Rough figures, taken from calculations and perturbed at random

At the approximate HSE06 level, the nearest-neighbour pair of Mn at a site normally held by Ga and a vacancy on the N sublattice in wurtzite GaN shows a charge transition level (+2/+1) below the conduction band minimum of 2.83 eV.
At the approximate HSE06 level, a nearest-neighbor pair of La on the Zr site and Ca substituting for Zr in monoclinic ZrO2 (space group P21/c) (remark: the host may rearrange around Ca_Zr–La_Zr(+2); the host may rearrange around Ca_Zr(0); the host may rearrange around La_Zr(+2)) shows a binding energy of the complex formed via Ca_Zr(0) + La_Zr(+2) → Ca_Zr–La_Zr(+2) of 0.71 eV.
According to approximate HSE06, Hf on Al's site next to a vacancy of O in α-Al2O3 has a binding energy (positive if they attract) (Hf_Al(-1) + v_O(0) → Hf_Al–v_O(-1)) of 2.62 eV.
At the approximate HSE06 level, F on the O sublattice adjacent to one C atom in place of a host O atom in HfO2 (space group Pca21) shows an energy lowering upon pairing, C_O(-2) + F_O(-1) → C_O–F_O(-3) of 0.31 eV.
According to approximate HSE06, the Mg_Hf-Mg_Hf complex in HfZrO4 (space group Pc) (an ordered alloy) (remark: the host may rearrange around Mg_Hf–Mg_Hf(-2)) has an association energy for Mg_Hf(-1) + Mg_Hf(-1) → Mg_Hf–Mg_Hf(-2) of 1.05 eV.
According to approximate HSE06, C on O's site in low quartz (SiO2) has a position of the 0/-1 level above the VBM of 5.21 eV.
At the approximate HSE06 level, the N_O substitutional defect directly beside the Sn-on-In substitution in InGaZnO4 (space group P2/m) (an ordered alloy) shows a fixed-charge binding energy (q = +1) of -0.35 eV.
At the approximate HSE06 level, a complex of a Sn_Si substitution and zinc substituting for silicon in diamond cubic Si (space group Fd-3m) shows a thermodynamic 0/-1 level above the valence band of 0.58 eV.